ML-r²SCAN+rVV10 predicts that V-terminated SrVO3(001) (cubic perovskite type) with a Ni(001) overlayer (remark: this method failed a lab check) has a work of separation of 2.3 J/m².
ML-r²SCAN+rVV10 gives Cd(0001) on YB6(111) (calcium hexaboride structure) (remark: this method failed a lab check) a work of separation of 0.9 J/m².
ML-r²SCAN+rVV10 predicts that Ag(111) on AlN(10−10) (wurtzite structure) (remark: this method failed a lab check) has a work of separation of 1.5 J/m².
ML-r²SCAN+rVV10 gives MgF2(101) (rutile type) with a Zr(0001) overlayer (remark: this method failed a lab check) a work of separation of 1.1 J/m².